trigonal TiCu2P2 (P-3m1) was studied in ML-r2SCAN meta-GGA, where its bulk modulus −V(∂P/∂V) equals 139 GPa.
Within ML-r2SCAN+U, tetragonal NiGaRhO6 (P42nm) is found to have a bulk modulus −V(∂P/∂V) of 211 GPa.
tetragonal YV2Ge2 (I4/mmm) was studied in ML-r2SCAN meta-GGA, where its bulk modulus −V(∂P/∂V) equals 111 GPa.
monoclinic C14H12AgF4O4 (P21/c) was studied in ML-r2SCAN+rVV10, where its bulk modulus −V(∂P/∂V) equals 13 GPa.
Within ML-r2SCAN meta-GGA, orthorhombic Hf5MgNb2Ni4Rh2 (Immm) is found to have a bulk modulus −V(∂P/∂V) of 162 GPa.
tetragonal Zr2Mn4Ag3Ru9Au6 (I-4m2) was studied in ML-r2SCAN meta-GGA, where its bulk modulus −V(∂P/∂V) equals 170 GPa.
Within ML-r2SCAN meta-GGA, tetragonal MgZr2FeIr2Al2 (P-4m2) is found to have a bulk modulus −V(∂P/∂V) of 155 GPa.
rhombohedral Ho2Zn3Ni4As5 (R3) was studied in ML-r2SCAN meta-GGA, where its bulk modulus −V(∂P/∂V) equals 114 GPa.
monoclinic Ba6AsP2N (P21/c) was studied in ML-r2SCAN+rVV10, where its bulk modulus −V(∂P/∂V) equals 33 GPa.
Within ML-r2SCAN meta-GGA, Cu2In2Sb (Pmmn) is found to have a bulk modulus −V(∂P/∂V) of 72 GPa.
Sr6Al5C (R-3c) was studied in ML-r2SCAN meta-GGA, where its bulk modulus −V(∂P/∂V) equals 33 GPa.
Within ML-r2SCAN meta-GGA, monoclinic W2PdSn (P21/m) is found to have a bulk modulus −V(∂P/∂V) of 190 GPa.
orthorhombic Tb3OsO7 (Cmcm) was studied in ML-r2SCAN meta-GGA, where its bulk modulus −V(∂P/∂V) equals 161 GPa.
Within ML-r2SCAN+rVV10, monoclinic SnTeSe4 (P2/c) is found to have a bulk modulus −V(∂P/∂V) of 26 GPa.
Within ML-r2SCAN meta-GGA, ThFeSi3 (I4mm) is found to have a bulk modulus −V(∂P/∂V) of 130 GPa.
C10H10Br6N2O2U (P-1) was studied in ML-r2SCAN+rVV10, where its bulk modulus −V(∂P/∂V) equals 13 GPa.